Q: What does ML-r2SCAN+rVV10 shifted to the HSE06 gap give for CsFr$_{2}$BaCl$_{5}$ (P3m1)?
A: The long-wavelength birefringence is 0.0086.

Task: estimate the ML-r2SCAN shifted to the HSE06 gap+SOC result for NaK$_{2}$Ag$_{3}$Bi$_{2}$ (R$\bar{3}$m).
Answer: long-wavelength birefringence 0.219

Q: What does ML-r2SCAN shifted to the HSE06 gap give for K$_{2}$Al$_{2}$O(OH)$_{6}$ (Aea2)?
A: The long-wavelength birefringence is 0.0078.

Q: What does ML-r2SCAN+rVV10 shifted to the HSE06 gap give for LuSeI (Pmmn)?
A: The long-wavelength birefringence is 0.112.

Task: estimate the ML-r2SCAN+U shifted to the HSE06 gap result for FeSnAsO$_{6}$ (P$\bar{3}$1c).
Answer: long-wavelength birefringence 0.053

Q: What does ML-r2SCAN+rVV10 shifted to the HSE06 gap give for CsOBr$_{2}$ (C2)?
A: The long-wavelength birefringence is 0.64.

Q: What does ML-r2SCAN+rVV10 shifted to the HSE06 gap give for CsKTl2Se2 (P-3m1)?
A: The long-wavelength birefringence is 0.084.

Q: What does ML-r2SCAN+rVV10 shifted to the HSE06 gap give for Ge$_{10}$H$_{12}$I$_{8}$N$_{2}$Te (C2/c)?
A: The long-wavelength birefringence is 0.171.

Task: estimate the ML-r2SCAN+U shifted to the HSE06 gap result for Na2FeMnCl6 (P1).
Answer: long-wavelength birefringence 0.0122

Q: What does ML-r2SCAN+rVV10 shifted to the HSE06 gap give for C$_{20}$H$_{17}$F$_{5}$N$_{2}$O$_{2}$ (P1)?
A: The long-wavelength birefringence is 0.210.

Q: What does ML-r2SCAN+U shifted to the HSE06 gap give for Mg$_{7}$TiV$_{2}$Fe$_{7}$Bi$_{14}$O$_{46}$ (Amm2)?
A: The long-wavelength birefringence is 0.050.

Q: What does ML-r2SCAN shifted to the HSE06 gap give for VSnO$_{5}$ (Imm2)?
A: The long-wavelength birefringence is 0.136.

Task: estimate the ML-r2SCAN+rVV10 shifted to the HSE06 gap result for CsSbH$_{2}$Cl$_{8}$ (P$\bar{1}$).
Answer: long-wavelength birefringence 0.050

Task: estimate the ML-r2SCAN shifted to the HSE06 gap result for RbAlSiO4 (Pna21).
Answer: long-wavelength birefringence 0.0038

Q: What does ML-r2SCAN shifted to the HSE06 gap give for NaMgZn$_{2}$GaO$_{5}$ (P2$_{1}$)?
A: The long-wavelength birefringence is 0.0148.

Task: estimate the ML-r2SCAN shifted to the HSE06 gap result for CaZnO$_{2}$ (Pnma).
Answer: long-wavelength birefringence 0.032

Q: What does ML-r2SCAN shifted to the HSE06 gap give for BaGa$_{2}$ZrO$_{6}$ (P$\bar{1}$)?
A: The long-wavelength birefringence is 0.053.

Q: What does ML-r2SCAN+rVV10 shifted to the HSE06 gap give for SrCrF$_{5}$ (C2/c)?
A: The long-wavelength birefringence is 0.029.

Q: What does ML-r2SCAN+rVV10 shifted to the HSE06 gap give for ordered Mg$_{0.5}$Hg$_{0.5}$Br$_{2}$ (P6$_{3}$/mmc)?
A: The long-wavelength birefringence is 0.085.

Task: estimate the ML-r2SCAN shifted to the HSE06 gap result for PdAsO$_{4}$ (C2/m).
Answer: long-wavelength birefringence 0.61

Task: estimate the ML-r2SCAN+rVV10 shifted to the HSE06 gap result for SrAgAuPbS4 (C2).
Answer: long-wavelength birefringence 0.29

Task: estimate the ML-r2SCAN shifted to the HSE06 gap+SOC result for Si$_{2}$H$_{2}$S$_{3}$ (P$\bar{4}$2$_{1}$c).
Answer: long-wavelength birefringence 0.054

Task: estimate the ML-r2SCAN+rVV10 shifted to the HSE06 gap result for KNaCdTe$_{2}$ (I$\bar{4}$m2).
Answer: long-wavelength birefringence 0.035

Task: estimate the ML-r2SCAN shifted to the HSE06 gap+SOC result for InSbS (Pmn2$_{1}$).
Answer: long-wavelength birefringence 0.39